formula & method & remark & n-type barrier height [eV] \\
\hline
P63/mmc Zr2InN(0001) on I41/a SrWO4(001) & ML-r2SCAN+rVV10 with HSE06 band edges & this method failed a lab check & 0.91 \\
trigonal SiO2 (10-10) with a cubic CoAl (110) overlayer & ML-r2SCAN+rVV10 with HSE06 band edges & this method failed a lab check & 3.54 \\